Crystal & Space group & System & Functional & Remark & Result \\
\hline
CuZn (110)–lanthanum oxybromide (001) interface & - & - & ML-r2SCAN+rVV10 with HSE06 band edges & - & n-type barrier height 1.9 eV \\
amorphous Y84S11Ti5 oxynitride with 30% N & - & - & an ML model of a learned potential & - & mass density 4.8 g/cm^3 \\
scandium trialuminide (111)–copper aluminum oxide (01$\bar{1}$2) interface & - & - & ML-r2SCAN+rVV10 & this method failed a lab check & work of separation (WoS) 1.3 J m⁻² \\
scandium trialuminide (111)–hafnium germanate (112) interface & - & - & ML-r2SCAN+rVV10 & this method failed a lab check & work of separation (WoS) 2.1 J m⁻² \\
Mn$_2$Ga$_2$S$_5$ bilayer & - & - & ML-r2SCAN+rVV10 & this method failed a lab check & interlayer separation energy 0.27 J m⁻² \\
C12H28Te6ZnS2 & P-1 & - & ML-r2SCAN+rVV10 & - & bulk modulus 12 GPa \\
WV$_2$Sc$_3$ & Cmmm & - & ML-r2SCAN & - & unscreened plasma frequency 2.1 eV \\
In$_9$Ag$_2$Rb & P2/m & - & ML-r2SCAN & - & E$_f$ -0.1 eV per atom \\
copper(I) sulfide (101)/Sr$_2$Ru$_3$O$_{10}$ (10$\bar{1}$) stack & - & - & ML-r2SCAN+rVV10 & this method failed a lab check & work of interfacial separation 1.1 J m⁻² \\
Ti$_{17.5}$Hf$_{11}$B$_{5.8}$O$_{65.7}$ glass & - & - & ML-r2SCAN with HSE06's shift & a learned potential made the glass; this method failed a lab check & estimated optical band gap E$_g$ from the Tauc plot 4.2 eV \\
Al$_{18.1}$B$_{13.9}$Ca$_{10.1}$O$_{58}$ glass & - & - & ML-r2SCAN with HSE06's shift & a learned potential made the glass; this method failed a lab check & estimated optical band gap E$_g$ from the Tauc plot 6.3 eV \\
ordered Mg$_{0.25}$Cd$_{0.75}$S & P$\bar{4}$3m & Li replacing Mg ($\mathrm{Li_{Mg}}$), at the chemical potential limit most favorable to the defect & ML-r2SCAN+rVV10 with HSE06 band edges & further charges may be stable & formation energy for E$_F$ in the middle of the band gap 0.4 eV \\
NbMoC & P4/nmm & (001) surface & ML-r2SCAN & - & vacuum work function 3.6 eV \\
VCoNi6 & Amm2 & - & ML-r2SCAN, quasi-harmonic to first order & - & mean linear thermal expansion coefficient at room temperature from r2SCAN 11 ppm/K \\
GaCa$_2$N & Cmcm & neutral N vacancy defect ($\mathrm{Vac_{N}}$), N-rich regime & ML-r2SCAN & - & formation energy 1.7 eV \\
Ca3Ga3TaSn2O14 & P321 & Ga and Sn on each other's sites, charge: 0 & ML-r2SCAN & - & site-exchange energy for two neighboring atoms 0.6 eV \\
CdAg$_2$GeTe$_2$Se$_2$ & Fmm2 & temp. 300 K & ML-r2SCAN+rVV10 & - & lattice thermal conductivity κ$_l$ in the absence of isotopic disorder 0.6 W m⁻¹ K⁻¹ \\
SnNiV$_4$O$_{11}$ & P4/n & (100) slab & ML-r2SCAN & - & ionization potential 5.8 eV \\
amorphous Fe83Ni7Ge10 & - & - & ML-r2SCAN & a learned potential made the glass & energy of formation 0.1 eV per atom \\
rhodium monotelluride (10$\bar{1}$1)/tin dioxide (100) stack & - & - & ML-r2SCAN+rVV10 & this method failed a lab check & work of interfacial separation 0.7 J m⁻² \\
Al0.5625Ga0.4375As0.625Sb0.375/In0.625Al0.375As0.4375P0.5625 on AlAs0.55Sb0.45(001) & - & - & ML-HSE06 + spin-orbit coupling & this method failed a lab check & conduction-band offset (In$_{0.625}$Al$_{0.375}$As$_{0.4375}$P$_{0.5625}$ minus Al$_{0.5625}$Ga$_{0.4375}$As$_{0.625}$Sb$_{0.375}$) -0.3 eV \\
amorphous SiO$_2$/HfO$_2$ with a mixed-oxide dipole layer (50% Gd, 50% Ta) & - & - & ML-r2SCAN & a learned potential made the glass; this method failed a lab check; the HfO2 is largely crystalline & gate threshold voltage shift -0.21 V \\
zinc-blende boron nitride (100)/lithium sulfide (111) stack & - & - & ML-r2SCAN+rVV10 with HSE06 band edges & - & valence-band offset (BN minus Li$_2$S) 0.8 eV \\
CaMg2 on GaN(000-1) & - & - & ML-r2SCAN & - & interface energy E$_{int}$ 0.4 J m⁻² \\
Fd-3m Ge(111) on Ia-3 Gd2O3(110) & - & - & ML-r2SCAN+rVV10 & this method failed a lab check & work of interfacial separation 1.3 J m⁻² \\
Y3CuBS7 & P63 & Cu and B on each other's sites, charge: 0 & ML-r2SCAN & - & site-exchange energy for two neighboring atoms 1.3 eV \\
thallium (0001)–vanadium pentoxide (001) interface & - & - & ML-r2SCAN+rVV10 with HSE06 band edges & - & n-type barrier height 0.5 eV \\
C8H18Cl4Si2 & P-1 & - & ML-HSE06 & - & estimated band gap 5.9 eV \\
YSc4Se5 & Immm & - & ML-r2SCAN & - & unscreened plasma frequency 5.4 eV \\
AlY$_9$Te$_3$O$_{24}$ & P$\bar{1}$ & - & ML-GW (G0W0@r2SCAN) & - & estimated band gap 5.6 eV \\
Mg$_3$K$_4$F$_{10}$ & Cmce & (100) slab, from the bulk band edges & ML-r2SCAN & - & ionization potential 7.1 eV \\
scandium digermanide (010) contact to Rb$_2$PtC$_2$ (10$\bar{1}$0) & - & - & ML-r2SCAN+rVV10 with HSE06 band edges & this method failed a lab check & n-type barrier height 1.3 eV \\